Estimated by a model fitted to DFT

At the ML-HSE06 level, the 1NN complex of substitutional Al on the In site with N on the O sublattice in InGaZnO4 [P2/m] (an ordered alloy) (remark: shallow levels aren't counted) shows a +5/+4 thermodynamic level (from VBM) of 0.31 eV. According to estimated HSE06, interstitial N next to interstitial vanadium (V, which isn't a vacancy) in diamond cubic Si [Fd-3m] (remark: shallow levels aren't counted) has a (1+/0) defect level above the top of the valence band of 0.7 eV. At the ML-estimated HSE06 level, the nearest-neighbour configuration of substitutional Fe on the Ga site and the Y_Ga substitutional defect in wurtzite GaN [P63mc] (remark: shallow levels aren't counted) shows a E_C − ε(0/-1) of 0.5 eV. According to ML-predicted HSE06, Si in place of one N atom beside Mg replacing an Al atom in w-AlN (remark: shallow levels aren't counted) has a transition level above valence band (+1/0) of 1.96 eV. At the ML-predicted r2SCAN level, interstitial Fe diffusion in HfO2 [Pca21] (polar orthorhombic, charge +2) shows an energy barrier for diffusion (excluding formation) of 2.66 eV. At the ML-predicted r2SCAN level, migration of interstitial S in SiC [P63mc] (4H, charge -2) shows an activation energy for migration of 1.76 eV. According to ML-estimated HSE06, the first-neighbour pair formed by a vacant Al site and As occupying one O site in alpha-Al2O3 [R-3c] (remark: shallow levels aren't counted) has a thermodynamic charge transition level (-3/-4) from the valence band of 5.19 eV. According to ML-predicted HSE06, substitutional C on the Hf sublattice paired with a Zr atom occupying a Hf site in hafnon, HfSiO4 has a defect-pair binding energy for C_Hf(-4) + Zr_Hf(0) → C_Hf–Zr_Hf(-4) of 0.48 eV. At the ML-HSE06 level, Ti substituting for Hf with the Ta_Hf substitutional defect as its nearest neighbour in Hf0.5Zr0.5O2 in hafnia's polar orthorhombic form, with Hf and Zr in alternate (001) planes shows a binding energy (positive if they attract) (Ta_Hf(+1) + Ti_Hf(0) → Ta_Hf–Ti_Hf(+1)) of 0.14 eV. According to estimated HSE06, a single Ge atom replacing Ca adjacent to Hf substituting for Ca in fluorite CaF2 (remark: shallow levels aren't counted) has a transition level above valence band (+4/+2) of 4.07 eV. At the ML-HSE06 level, a single N atom replacing O adjacent to C on the O sublattice in rutile SnO2 [P42/mnm] (remark: shallow levels aren't counted) shows a ε(+3/+1) above the valence band maximum of 2.19 eV. At the ML-r2SCAN level, mobile interstitial Pt in the +2 charge state in In0.5Ga0.5As, with In and Ga in alternate (001) planes (the real alloy is mostly random) shows an energy barrier for diffusion (excluding formation) of 0.75 eV.